Machine-learning estimates, not calculations

With ML-HSE06 hybrid DFT, we obtain for a vanadium interstitial defect neighboring C at the O position in hexagonal GeO2 a complex binding energy for (C_O–vanadium_i) (q = -1) from C_O (q = -2) + vanadium_i (q = +1) (energy released on pairing) of 3.13 eV.
Calculations on the Li–vacancy pair (V_C–Li_C) in C in Fd-3m with ML-predicted HSE06 hybrid DFT yield a complex binding energy for (Li_C–V_C) (q = -2) from Li_C (q = -1) + V_C (q = -1) (energy released on pairing) of 7.08 eV.
Calculations on an In–Fe defect pair (In_Hf–Fe_Hf) in monoclinic HfO2 in P21/c with ML-HSE06 hybrid DFT (remark: shallow levels aren't counted) yield a (−/2−) thermodynamic transition level above the valence band edge of 1.43 eV.
With ML-estimated r2SCAN meta-GGA, we obtain for interstitial C (C_i) diffusion in corundum Al2O3 (q=0) a migration barrier of 2.55 eV.
Calculations on a Ga–Br defect pair (Ga_Hf–Br_O) in zircon-type HfO4Si with ML-estimated HSE06 hybrid DFT yield a complex binding energy for (Br_O–Ga_Hf) (q = 0) from Br_O (q = +1) + Ga_Hf (q = -1) (energy released on pairing) of 1.41 eV.
With ML-estimated r2SCAN meta-GGA, we obtain for the Bi–vacancy pair moving on the C sublattice in 3C-CSi (q=+1) a migration barrier of 6.83 eV.
With estimated r2SCAN meta-GGA, we obtain for interstitial Cr (Cr_i) diffusion in α-quartz O2Si (q=+3) a migration barrier of 0.55 eV.
With ML-HSE06 hybrid DFT, we obtain for Si on Te's site next to interstitial Cu in zinc-blende CdTe in F-43m a complex binding energy for (Si_Te–Cu_i) (q = -1) from Si_Te (q = -2) + Cu_i (q = +1) (energy released on pairing) of 0.98 eV.
Calculations on Li on Sc's site next to interstitial Co in cubic Sc2O3 in Ia-3 with surrogate HSE06 hybrid DFT yield a complex binding energy for (Li_Sc–Co_i) (q = +2) from Li_Sc (q = 0) + Co_i (q = +2) (energy released on pairing) of 1.92 eV.
With estimated r2SCAN meta-GGA, we obtain for the Se–vacancy pair moving on the F sublattice in orthorhombic F3Y (q=-2) a migration barrier of 2.22 eV.
Calculations on a Se–O defect pair (Se_As–O_As) in cubic AsB in F-43m with estimated HSE06 hybrid DFT yield a complex binding energy for (O_As–Se_As) (q = +2) from O_As (q = +1) + Se_As (q = +1) (energy released on pairing) of -0.23 eV.
With surrogate HSE06 hybrid DFT, we obtain for Be on W's site next to Cl on Se's site in 2H-WSe2 in P63/mmc a complex binding energy for (Be_W–Cl_Se) (q = -3) from Be_W (q = -3) + Cl_Se (q = 0) (energy released on pairing) of 1.95 eV.
With ML-estimated r2SCAN meta-GGA, we obtain for Co migration by the interstitial mechanism in GaN in P63mc (wurtzite, charge +3) a migration barrier of 2.14 eV.
With ML-predicted HSE06 hybrid DFT, we obtain for an Y–Ba defect pair (Y_Zr–Ba_Zr) in HfO4Zr in Pc (ordered mixed crystal) a complex binding energy for (Ba_Zr–Y_Zr) (q = -1) from Ba_Zr (q = 0) + Y_Zr (q = -1) (energy released on pairing) of 0.11 eV.
With ML-estimated r2SCAN meta-GGA, we obtain for the F–vacancy pair moving on the As sublattice in AsGa (q=+1) a migration barrier of 2.52 eV.
With estimated HSE06 hybrid DFT, we obtain for a vanadium interstitial defect neighboring a Co interstitial defect in Si a complex binding energy for (Co_i–vanadium_i) (q = +1) from Co_i (q = +1) + vanadium_i (q = 0) (energy released on pairing) of 0.59 eV.